| Crystal | Functional | Remark | n-type barrier height [eV] |
|---|---|---|---|
| Mo(100) [Im-3m] deposited on ZnAl2Te4(100) [I-4] | ML-r2SCAN+rVV10 with HSE06 band edges | this method failed a lab check | 1.48 |